These calculated values have been blurred a little, so none is exact

{"formula": "Al", "sg": "Fm-3m", "case": "Zn migration by the vacancy mechanism, fcc, on Al's site, paired with a vacancy of Al", "xc": "approximate DFT (r2SCAN)", "migration barrier for 3D diffusion [eV]": 0.31}
{"formula": "SiC", "sg": "F-43m", "case": "Na migration by the interstitial mechanism, 3C, charge +1", "xc": "approximate hybrid DFT (HSE06)", "migration barrier for 3D diffusion [eV]": 2.13}